Estimates, from a fitted model

Columns: ML-estimated ε_∞; ML-estimated Debye temperature θ_D [K]; ML-estimated band gap E_g [eV]; ML-estimated linear thermal expansion coefficient [ppm/K]
SnC: 8.9 465 1.62 4.3
Ag3AlSe3: 6.8 165 1.65 13.2
KCaF2.91O0.09: 1.93 422 10.33 21.5
Mg0.74Zn0.26P2: 7.2 410 1.98 5.7
Pb1.83Mg0.19Nb1.81O6.39: 5.7 305 3.47 7.7
AlRhF6: 2.54 458 3.88 16.3
V1.7Ge0.3PO5: 4.16 532 1.07 9.2
Fe0.93Cu0.07Cr2S4 [Fd-3m]: 11.6 378 1.01 10.1
LuNbS4: 8.1 258 1.79 9.9
Be3As2 [P42/nmc]: 9.1 506 1.40 10.1
SmLiZnSb2: 14.4 239 0.22 15.1
Mo0.97Co0.03S2: 12.7 312 1.80 8.0
Lu0.76Sc0.24BiO3: 5.2 295 3.00 8.8
Ba2CuSbS3I3: 5.6 171 1.86 18.6
Ce2Tm2Te7: 12.3 189 0.41 13.6
Cs3Ga3Ge7Se20: 5.7 180 2.27 14.4